SnSe(010) [Cmcm] on a cubic C(111) substrate
functional: ML-r2SCAN+rVV10
remark: this method failed a lab check
work of separation: 2.37 J/m²

Ba2AgS4 (space group I4/mmm)
functional: ML-r2SCANh
estimated band gap: 0.00 eV

orthorhombic Mg$_{2}$In$_{6}$BiAu$_{3}$ (space group Immm)
functional: ML-r2SCAN
bulk modulus: 61 GPa

amorphous 29.9In$_{2}$O$_{3}$-50.7SnO$_{2}$-19.4Nb$_{2}$O$_{5}$ (mol%)
functional: ML-r2SCAN+rVV10
remark: a learned potential made the glass
formation energy: -2.10 eV/atom

monoclinic Mg$_{8}$Pt$_{2}$Ge (space group C2/m)
functional: ML-r2SCAN
shear modulus: 28.5 GPa

GaAsSb (Sb fraction 0.375)/InGaAs (In fraction 0.6875) heterojunction on GaP(001)
functional: ML-HSE06 + SOC
remark: this method failed a lab check
electron barrier from the first layer into the second: -0.51 eV

orthorhombic ZnAl$_{4}$As$_{4}$Se (space group Pmn2$_{1}$), selenium vacancy ($\mathrm{V_{Se}}$), at the allowed chemical potentials that minimize its formation energy
functional: ML-r2SCAN with HSE06 band edges
remark: further charges may be stable
formation energy with Fermi level in mid gap: 2.20 eV

(101)-oriented tetragonal Cu$_{3}$O$_{2}$ surface (space group P$\bar{4}$2$_{1}$m)
functional: ML-r2SCAN
surface energy: 0.72 J/m²

Rh (space group Fm-3m), dilute Ni solute
functional: ML-r2SCAN
heat of solution from its element: 0.16 eV

monoclinic W$_{2}$VB$_{4}$ (space group C2/m)
functional: ML-r2SCAN
bulk modulus: 325 GPa

Sr4Y6Se13 (space group P21/m)
functional: ML-HSE06
estimated band gap: 1.79 eV

orthorhombic Ba$_{4}$Li$_{3}$As$_{3}$P (space group Pnma)
functional: ML-r2SCAN
electronic permittivity by r2SCAN: 8.2